Surrogate-model predictions

Formula, Functional, Remark, Interfacial work of separation [J/m^2]
interface between Ni(001) and MnP-type PtSi(111), ML-predicted r2SCAN+rVV10, "this method has passed no lab check, and failed one on pairs that react", 3.8
Fm-3m Au(111) on Pm-3m CoAl(110), ML-predicted r2SCAN+rVV10, -, 2.9
P-3m1 TiSe2(0001) on F-43m GaN(110), ML-predicted r2SCAN+rVV10, this method failed a lab check: work of separation, 0.5
R-3m LaSb5O12(10-14) with a P63/mmc Co(10-10) overlayer, ML-predicted r2SCAN+rVV10, this method failed a lab check: work of separation, 1.8
P63/mcm Ta5N6(0001) with a P6/mmm ScB2(10-11) overlayer, ML-predicted r2SCAN+rVV10, -, 3
Fm-3m LaTe(100) with a Pmmn RuB2(001) overlayer, ML-predicted r2SCAN+rVV10, -, 2.9
I4/mmm In(101) with a Cmce Ga(111) overlayer, ML-predicted r2SCAN+rVV10, -, 1.2
P63mc CdS(10-10) on F-43m BeTe(111)B, ML-predicted r2SCAN+rVV10, -, 0.8